Neural-network predictions for materials that may not exist (not simulated directly).

[ML-DFT (r2SCAN)] HgTi2MgBa4O10 [Fddd, no. 70]: electronic permittivity = 4.72
[ML-hybrid DFT (HSE06)] lithium chromium diphosphate (LiCrP2O7) [P21, no. 4]: electronic permittivity = 2.85
[ML-hybrid DFT (HSE06)] Ra3Sr4B3O9F5 [P63mc, no. 186]: electronic permittivity = 2.76
[ML-DFT (r2SCAN)] CdTlKGeTe4 [I222, no. 23]: electronic permittivity by r2SCAN = 8.8
[ML-DFT (r2SCAN)] magnesium beryllium telluride (Mg8BeTe9) [C222, no. 21]: electronic permittivity by r2SCAN = 5.26
[ML-hybrid DFT (HSE06)] Al2Zn4CoNi4O12 [P-1]: electronic permittivity = 4.05
[ML-DFT (r2SCAN)] potassium uranium niobium oxide (K6UNbO16) [P31c, no. 159]: electronic permittivity = 2.77
[ML-hybrid DFT (HSE06)] PuHfOsO6 [P422]: electronic permittivity = 6.38
[ML-HSEsol] scandium indium sulfide (ScIn3S6) [P21/m, no. 11]: electronic permittivity = 7.57
[ML-DFT (r2SCAN)] ZrCdGeO5 [P-1, no. 2]: electronic permittivity = 3.99
[ML-hybrid DFT (HSE06)] Ga2Li2GeS6 [Cc, no. 9]: electronic permittivity = 4.56
[ML-DFT (r2SCAN)] CsLi2Zn2H15Ir2Pb [P-1, no. 2]: electronic permittivity = 3.79
[ML-DFT (r2SCAN)] Mo7Y4SN20 [I-4m2, no. 119]: electronic permittivity = 10.2
[ML-r2SCANh] NbTi3Hg3AgO12 [R3, no. 146]: electronic permittivity = 6.33
[ML-DFT (r2SCAN)] PaO(BO3) [Amm2]: electronic permittivity by r2SCAN = 3.79
[ML-r2SCAN and r2SCAN+rVV10] radium aluminum arsenide (Ra3Al3As5) [R-3c, no. 167]: electronic permittivity = 7.96
[ML-DFT (r2SCAN)] lanthanum mercury oxide (La2HgO4) [Pm, no. 6]: electronic permittivity by r2SCAN = 4.32
[ML-DFT (r2SCAN)] V2AgKTe2O12 [Cc, no. 9]: electronic permittivity = 4.79
[ML-DFT (r2SCAN)] stannic carbonate (Sn(CO3)2) [Pa-3, no. 205]: electronic permittivity by r2SCAN = 2.68
[ML-DFT (r2SCAN)] ErCsP4O12 [P21/c, no. 14]: electronic permittivity by r2SCAN = 2.59
[ML-hybrid DFT (HSE06)] rubidium cobalt oxide (Rb4CoO4) [P-1, no. 2]: electronic permittivity = 3.01
[ML-DFT (r2SCAN)] NaBiS2 [I-42d]: electronic permittivity by r2SCAN = 6.42
[ML-r2SCAN+U and HSE06] TiMnMoPO9 [Cm]: electronic permittivity = 4.11
[ML-r2SCAN and HSE06] Fe4Nb6Sb12O51 [C2/m, no. 12]: electronic permittivity = 4.45
[ML-hybrid DFT (HSE06)] Al2V4O13 [P-1]: electronic permittivity = 3.90
[ML-r2SCAN and r2SCAN+rVV10] cesium calcium tribromide (CsCaBr3) [Pnma, no. 62]: electronic permittivity = 2.90
[ML-DFT (r2SCAN)] CaCd5O6 [Ibam]: electronic permittivity by r2SCAN = 5.25
[ML-DFT (r2SCAN)] calcium zinc oxide (Ca5Zn2O7) [R-3m, no. 166]: electronic permittivity by r2SCAN = 3.74
[ML-r2SCAN and r2SCAN+rVV10] Ba3AlO3NHF [P212121]: electronic permittivity = 3.53
[ML-hybrid DFT (HSE06)] SrCd2P2Se8 [R-3, no. 148]: electronic permittivity = 6.14
[ML-HSE06, on the structure from r2SCAN] ZnGe2F6 [P-3]: electronic permittivity in HSE06 = 2.55
[ML-DFT (r2SCAN)] lithium uranium sulfide (Li3US4) [I4/mmm, no. 139]: electronic permittivity = 6.64